Surrogate-model predictions

Within ML-estimated DFT-r2SCAN, diffusion of interstitial zirconium in fluorite-type CaF2 (space group Fm-3m, no. 225) (q=+4) is found to have a migration barrier of 2.62 eV.